{"formula": "a-Zr0.41Ti0.36Al0.23O1.885", "xc": "ML-r²SCAN+rVV10", "remark": "a learned potential made the glass", "ΔE_f [eV/atom]": -3.44}
{"formula": "a-Ga0.86Pb0.14O1.43", "xc": "ML-r²SCAN+rVV10", "remark": "a learned potential made the glass", "ΔE_f [eV/atom]": -1.96}
{"formula": "a-Ti0.47As0.24Sb0.16S0.13", "xc": "ML-r²SCAN+rVV10", "remark": "a learned potential made the glass", "ΔE_f [eV/atom]": -0.72}
{"formula": "amorphous B74Hf15Fe11", "xc": "ML-r²SCAN", "remark": "a learned potential made the glass", "ΔE_f [eV/atom]": -0.27}